Estimated by a model fitted to DFT

## AgMg(110) on SiO2(110) (rutile structure)
estimated r²SCAN+rVV10 results
remark: this method failed a lab check: a work of adhesion's change between two substrates
reversible work per unit area to separate the interface into two free surfaces: 0.97 J m⁻²

## TiB2(10-12) [P6/mmm] on ThOS(001) [P4/nmm]
estimated r²SCAN+rVV10 results
remark: this method failed a lab check: work of separation
work per unit area to separate the interface into two free surfaces: 1.65 J m⁻²

## P21/c MoO2(010) on P63/mmc SrIn2P2(0001)
estimated r²SCAN+rVV10 results
remark: this method failed a lab check: work of separation
work per unit area to separate the interface into two free surfaces: 1.46 J m⁻²

## GeO2(110) [P42/mnm] on Ba2Bi2O5(011) [P21/c]
estimated r²SCAN+rVV10 results
work per unit area to separate the interface into two free surfaces: 0.87 J m⁻²